Estimates for ideal, clean interfaces

Fd-3m LuIr2(100) on I4/m Hf5Te4(110) by surrogate r2SCAN+rVV10 => interfacial work of separation 2.4 J/m2
Zr(0001) on Si-ended Mo5Si3(110) (W5Si3 structure) by surrogate r2SCAN+rVV10 (remark: this method has passed no lab check, and failed one on pairs that react) => interfacial work of separation 3.71 J/m2
Fm-3m potassium bromide (100)/Cmce phosphorus(010) stack by surrogate r2SCAN+rVV10 => interfacial work of separation 0.25 J/m2
TiAl(101) on MoO2(−101) (tugarinovite structure) by surrogate r2SCAN+rVV10 (remark: this method has passed no lab check, and failed one on pairs that react) => interfacial work of separation 3.23 J/m2
Im-3m iron(110)/Pnma strontium zirconate (001) stack by surrogate r2SCAN+rVV10 (remark: this method failed a lab check: work of separation) => interfacial work of separation 1.69 J/m2
copper(001)/ruthenium monosilicide (110) (caesium chloride structure) interface by surrogate r2SCAN+rVV10 (remark: this method has passed no lab check, and failed one on pairs that react) => interfacial work of separation 3.18 J/m2
Fd-3m NdMg2(111) on R-3 CrCl3(0001) by surrogate r2SCAN+rVV10 (remark: this method failed a lab check: work of separation) => interfacial work of separation 1.06 J/m2
Fm-3m ScS(100) on Fm-3m NbC(100) by surrogate r2SCAN+rVV10 => interfacial work of separation 1.27 J/m2